Estimates, from a fitted model

Columns: ML-estimated thermal conductivity κ [W/(m K)]; ML-estimated volume per atom V₀ [Å³]; ML-estimated compression modulus [GPa]; ML-estimated θ_D [kelvins]
Ag1 Nd1 P2 is 14.1 20.0 91 320
Al2 Ge1 Na2 S4 Se1 is 1.10 23.4 27.3 260
xenon(II) chloride (I4/mmm, #139) is 1.50 34.7 7.9 120
BeAl$_{1.9917}$S$_{0.0067}$Fe$_{0.0013}$Cd$_{0.0003}$Te$_{4}$ is 4.23 28.7 40.3 230
In6 S2 Te12 Zn5 is 1.52 30.8 35.0 190
rubidium strontium fluoride is 2.37 20.1 42.7 290
Ag1 Er1 S2 is 1.10 22.2 65 220
Ca1 Eu1 Mg2 Sb4 Zn2 is 1.25 27.0 42.4 220